# Machine-learning estimates for possibly hypothetical materials

| Crystal | Theory | Remark | Result |
|---|---|---|---|
| Sn0.03125Si0.96875/Ga0.125In0.875P heterostructure, coherently strained to (110)-oriented Ge | ML-HSE06+SOC | this method failed a lab check | ΔEv (Si0.96875Sn0.03125 relative to In0.875Ga0.125P) 0.22 eV |
| AlAs0.5Sb0.5/AlSb on In0.5625Al0.4375As(001) | ML-HSE06+SOC | this method failed a lab check | ΔEv (AlAs0.5Sb0.5 relative to AlSb) -0.50 eV |
| Ga0.125In0.875As/AlP0.8125As0.1875 heterostructure, coherently strained to (001)-oriented In0.0625Al0.9375P | ML-HSE06+SOC | this method failed a lab check | ΔEv (In0.875Ga0.125As relative to AlAs0.1875P0.8125) 1.38 eV |
| Ga0.0625In0.9375As/In0.3125Al0.25Ga0.4375As0.75Sb0.25 heterostructure, coherently strained to (001)-oriented InP | ML-HSE06+SOC | this method failed a lab check | ΔEv (In0.9375Ga0.0625As relative to In0.3125Al0.25Ga0.4375As0.75Sb0.25) -0.03 eV |